Estimates for ideal, clean interfaces

formula & theory & remark & W_sep [J/m2] \\
\hline
cubic LaMg₂ (100) on top of orthorhombic Ba₃P₄ (100) & ML-estimated r2SCAN+rVV10 & this method failed a lab check: work of separation & 1.55 \\